Machine-learning estimates, not calculations

W (100) (Pm-3n)/SiO2 (110) (I-42d) / ML-estimated r2SCAN+rVV10 (remark: this method failed a lab check: work of separation) / work of separation (WoS) 2.98 J/m^2
Sb2Se3 (100) (Pnma)/SrMg2Sb2 (0001) (P-3m1) / ML-estimated r2SCAN+rVV10 / work of separation (WoS) 0.37 J/m^2
Y (0001)/Li-terminated γ-LiAlO2-structured LiAlO2 (101) / ML-estimated r2SCAN+rVV10 (remark: this method failed a lab check: a work of adhesion's change between two substrates) / interfacial cleavage energy 1 J/m^2
Ni3N (0001) (P6322)/FePt (101) (P4/mmm) / ML-estimated r2SCAN+rVV10 / work of separation (WoS) 4.45 J/m^2
Re (0001) (P63/mmc)/La2SiO5 (010) (P21/c) / ML-estimated r2SCAN+rVV10 (remark: this method failed a lab check: work of separation) / work of separation (WoS) 1 J/m^2
Mo5Ge3 (101) (I4/mcm)/Co (100) (Fm-3m) / ML-estimated r2SCAN+rVV10 / work of separation (WoS) 4.11 J/m^2
SrPd2 (100) (Fd-3m)/MoS2 (0001) (P63/mmc) / ML-estimated r2SCAN+rVV10 (remark: this method failed a lab check: work of separation) / work of separation (WoS) 1.29 J/m^2
Fm-3m Fe3Si(111) on P63/mmc Mg(10-10) / ML-estimated r2SCAN+rVV10 / work of separation (WoS) 1.99 J/m^2
I4/mmm Pt2Si(112) on Cmcm ZrSi(010) / ML-estimated r2SCAN+rVV10 / work of separation (WoS) 2.99 J/m^2
P63/mcm Ti5Si3(10-11) on Ibam Ba2ZnBi2(110) / ML-estimated r2SCAN+rVV10 (remark: this method failed a lab check: work of separation) / work of separation (WoS) 1.63 J/m^2
Re (0001) (P63/mmc)/Ba2ZrO4 (110) (I4/mmm) / ML-estimated r2SCAN+rVV10 (remark: this method failed a lab check: work of separation) / work of separation (WoS) 1.45 J/m^2
P-3m1 Co2AlSi2(11-20) on P63/mmc Tb(10-11) / ML-estimated r2SCAN+rVV10 / work of separation (WoS) 3.13 J/m^2
Pnnm Pd2B(010) on P4/mmm FePt(101) / ML-estimated r2SCAN+rVV10 / work of separation (WoS) 2.93 J/m^2
Sc4C3 (110) (I-43d)/SrF2 (111) (Fm-3m) / ML-estimated r2SCAN+rVV10 / work of separation (WoS) 1 J/m^2
Ti5Si3 (0001) (P63/mcm)/Bi2Se3 (0001) (R-3m) / ML-estimated r2SCAN+rVV10 (remark: this method failed a lab check: work of separation) / work of separation (WoS) 2.55 J/m^2
Ta2Ni (101) (I4/mcm)/V3Sn (100) (Pm-3n) / ML-estimated r2SCAN+rVV10 / work of separation (WoS) 4.81 J/m^2
Pm-3m NdZn(111) on Fm-3m Na2Te(111) / ML-estimated r2SCAN+rVV10 (remark: this method failed a lab check: work of separation) / work of separation (WoS) 1 J/m^2
Mo3Al2C (100) (P4132)/Na (110) (Im-3m) / ML-estimated r2SCAN+rVV10 / work of separation (WoS) 1.49 J/m^2
Ni3C (11-23) (R-3c)/Ti5Si3 (10-10) (P63/mcm) / ML-estimated r2SCAN+rVV10 / work of separation (WoS) 5.13 J/m^2
TaTe4 (100) (P4/mcc)/Mo2N (001) (I41/amd) / ML-estimated r2SCAN+rVV10 / work of separation (WoS) 1.63 J/m^2
Pbcn W2C(010) on Pm-3m YPt3(111) / ML-estimated r2SCAN+rVV10 / work of separation (WoS) 4.38 J/m^2
LaNi2 (110) (Fd-3m)/YbIn (100) (Pm-3m) / ML-estimated r2SCAN+rVV10 / work of separation (WoS) 2.53 J/m^2
LaGa2 (0001) (P6/mmm)/AuZn (100) (Pm-3m) / ML-estimated r2SCAN+rVV10 / work of separation (WoS) 2.64 J/m^2
Fd-3m HfMo2(111) on Pbcn Mo2C(010) / ML-estimated r2SCAN+rVV10 / work of separation (WoS) 5.35 J/m^2